* I41/amd Mo2N(001) on P21 HfZrO4(001) [ferroelectric hafnia (100)]: ML-r2SCAN+rVV10 with HSE06 band edges (remark: this method failed a lab check) hole Schottky barrier 4.13 eV
* Cmcm CaAg(111) on R-3m NaYS2(10-14), fit 2: ML-r2SCAN+rVV10 with HSE06 band edges (remark: this method failed a lab check) hole Schottky barrier 2.90 eV
* Sn(110)/orthorhombic CaSnO3(100): ML-r2SCAN+rVV10 with HSE06 band edges (remark: this method failed a lab check) hole Schottky barrier 3.65 eV
* IrO2(100)/SnS(100): ML-r2SCAN+rVV10 with HSE06 band edges (remark: this method failed a lab check) hole Schottky barrier 0.50 eV